ML estimates for materials that may not exist (not simulated directly).

Li2MgGaF7 [Imma]; ML-DFT (r2SCAN); effective mass of electrons along the crystallographic c axis: 0.7 m_0
AgMg(110) on C(111) (diamond structure); ML-r2SCAN+rVV10; interfacial separation: 2.2 Å
Ca3Cu4Pd2 [C2/m, no. 12]; ML-DFT (r2SCAN); ε_2^inter(1.25 eV): 14
BaOSeZn [Cmcm, no. 63]; ML-hybrid DFT (HSE06); ρ: 5.9 g cm⁻³
CsPuSe3Zn [Cmcm, no. 63]; ML-r2SCAN+rVV10 shifted to the HSE06 gap; optical absorption coefficient for vertical transitions at a wavelength of 589 nm: 0 per μm
Au2Sn [Cmc21, no. 36]; ML-DFT (r2SCAN); ρλ figure of merit along the worst transport axis: 19 ×10⁻¹⁶ Ω m²
Heusler Co2GaNb; ML-DFT (r2SCAN); 650 nm reflectance: 53 %
Bi2CuO6Zr [Pm, no. 6]; ML-r2SCAN+U; magnon band width: 17 meV